Estimated by a model fitted to DFT

Er(0001)/Rb2TeCl6(111) | ML-estimated r2SCAN+rVV10 (remark: this method failed a lab check: work of separation) | work of separation (WoS) 2.33 J m-2